a Ca(001)/LiTaO₃(112̄0) (lithium niobate type) stack was studied in ML-r2SCAN+rVV10 with HSE06 band edges, where its electron barrier equals 0.5 eV.
a Ni(111)/TiSi-terminated Ti₅Si₃(0001) (Mn5Si3 type) stack was studied in ML-r2SCAN+rVV10 (remark: this method failed a lab check), where its work of separation equals 4.2 J/m².
Within ML-r2SCAN with HSE06 band edges, interstitial O in ScTaO4 in P2/c (remark: further charges may be stable) is found to have a transition level above valence band (+1/0) of 1.1 eV.
Within ML-r²SCAN, the neutral point defect V_W in Ru₃W in P6̄m2, No. 187 (W-rich chemical potentials) is found to have a defect formation energy of 2.1 eV.